| crystal | symmetry | case | method | remark | result |
|---|---|---|---|---|---|
| interface of ZnxCd1−xSe (x = 0.125) with Zn0.5Mg0.5Se0.5Te0.5 on Zn0.625Cd0.375Se(001) | - | - | ML-HSE06 + SOC | this method failed a lab check | conduction band offset Ec(second layer) − Ec(first layer) 1.2 eV |
| YZrNi4Ga2 | P-6m2 | - | ML-r2SCAN meta-GGA | - | bulk elastic modulus 132 GPa |
| Y5ScSe6 | C2/m | - | ML-r2SCAN meta-GGA | - | ρ(300 K) 47 uOhm cm |
| melt-quenched amorphous Al-Ge-Na-O (cation ratio Al:Ge:Na = 79:12:9) | - | - | ML-r2SCAN meta-GGA | a learned potential made the glass | zero-frequency dielectric constant 9 |
| interface of PbTiO3 with YInO3 on NdScO3(001) | - | - | an ML model of a dielectric-dependent hybrid + SOC | this method failed a lab check | conduction band offset Ec(second layer) − Ec(first layer) 1.5 eV |
| TiTe contact on 4H-SiC(000-1) | - | - | ML-r2SCAN with HSE06 band edges | this method failed a lab check | Schottky barrier to the conduction band 1.3 eV |
| Na2CdGeO4 | I-42m | - | ML-HSE06 hybrid DFT | - | static k value 7 |
| RbYTe2 | P63/mmc | - | ML-r2SCAN+D4 | - | G 19 GPa |
| Ba4Sr6NdHgPo12 | P-1 | - | ML-r2SCAN+rVV10 | - | bulk elastic modulus 31 GPa |
| (010) BaBrF5 surface | P-1 | - | ML-r2SCAN meta-GGA | - | VBM depth below vacuum 7.7 eV |
| BaNi5B2 | Immm | - | ML-r2SCAN meta-GGA | - | formation energy -0.1 eV/atom |
| interface of Al0.75Ga0.25As0.5625Sb0.4375 with Hg0.5Mg0.5S0.875Se0.125 on InP(001) | - | - | ML-HSE06 + SOC | this method failed a lab check | valence band offset Ev(first layer) − Ev(second layer) 1.3 eV |
| KZr4Te8 | R-3m | neutral Zr vacancy defect (Vac_Zr), Zr-rich | ML-r2SCAN+rVV10 | - | defect formation enthalpy ΔHf 3.4 eV |
| (11-24) Li2AlNbO4 surface | P63/mmc | - | ML-r2SCAN meta-GGA | - | surface energy σ 1.8 J m⁻² |
| FrCsRbYCl6 | I-4 | - | ML-r2SCAN+rVV10 | - | valence-band hole effective mass 8 m0 |
| SrAcAlTiO6 | F-43m | - | ML-HSE06 hybrid DFT | - | clamped-ion dielectric permittivity ε(∞) 4.4 |
| Se2YGaO5 | P21/c | - | ML-r2SCAN meta-GGA | without LO-TO splitting | highest phonon wavenumber at q = 0 (without LO–TO splitting) 829 cm-1 |
| (2-1-112) SrMn(SO4)2 surface | R-3 | from the bulk band edges | ML-HSE06 hybrid DFT | - | VBM depth below vacuum 8.0 eV |
| Fe3Te | Pmmn | - | ML-r2SCAN meta-GGA | - | G 22 GPa |
| Sr3Ti2O7 | I4/mmm | substitutional Cl impurity at the O site (Cl_O), in the growth that favours it most | ML-r2SCAN with HSE06 band edges | further charges may be stable | midgap formation energy -0.7 eV |
| K3Li2Cu3Zr4S12 | C2/m | - | ML-r2SCAN+U | - | clamped-ion dielectric permittivity ε(∞) 6.6 |
| PbY2Te4 | Pnma | Pb–Y exchange defect, charge: 0 | ML-r2SCAN+rVV10 | - | site-exchange energy for two neighboring atoms 0.7 eV |
| Zn2Sc8N9 | P312 | - | ML-r2SCAN meta-GGA | - | estimated band gap 0.0 eV |
| (101) Ba2Pd3PtTl2In2 surface | P-4m2 | - | ML-r2SCAN meta-GGA | - | surface energy σ 0.7 J m⁻² |
| Er4NiIr15Ru12 | R3 | - | ML-r2SCAN meta-GGA | - | ħω_p 2.8 eV |
| (001) Hg2Y2O5 surface | C2/m | from the bulk band edges | ML-HSE06 hybrid DFT | - | VBM depth below vacuum 6.5 eV |
| ScPS4 | P-1 | - | ML-r2SCAN and r2SCAN+rVV10 | - | clamped-ion dielectric permittivity ε(∞) 5.4 |
| SmGaS3 | Pnma | (101) surface | ML-r2SCAN+D4 | 4f levels left out | VBM depth below vacuum 6.1 eV |
| (130) Nd3ReO7 surface | Cmcm | - | ML-r2SCAN meta-GGA | 4f levels left out | VBM depth below vacuum 3.7 eV |
| SnZr4O10 | P1 | - | ML-r2SCAN+U and HSE06 | - | static k value 21 |
| β-AlIn0.25Ga0.75O3/β-Ga2O3 on β-Al0.5Ga1.5O3(001) | - | - | an ML model of a dielectric-dependent hybrid + SOC | this method failed a lab check | valence band offset Ev(first layer) − Ev(second layer) -0.1 eV |
| (121) Ag2ScInTe4 surface | I-4 | from the bulk band edges | ML-r2SCAN meta-GGA | - | VBM depth below vacuum 5.7 eV |